Estimated by a model fitted to DFT

4H-silicon carbide, defect pair of a N-for-C substitution and a Cu interstitial by surrogate HSE06 (remark: shallow levels aren't counted) -> charge-state transition level (0/2+) referenced to the VBM 1.9 eV
monoclinic hafnium oxide (space group P21/c), defect pair of a Ba-for-Hf substitution and a N interstitial by ML-HSE06 -> complex binding energy for Ba(Hf)⁰ + N(i)³⁺ ⇌ (Ba(Hf)-N(i))³⁺ (energy cost of separating the pair) 1.14 eV
α-Al2O3 (space group R-3c), As on Al's site next to C on O's site by ML-HSE06 -> complex binding energy for As(Al)⁰ + C(O)²⁻ ⇌ (As(Al)-C(O))²⁻ (energy cost of separating the pair) 2.06 eV
monoclinic ZrO2 (space group P21/c), Si on Zr's site next to Te on O's site by surrogate HSE06 -> complex binding energy for Fermi level at the host's own trapped hole's level (energy cost of separating the pair) 1.87 eV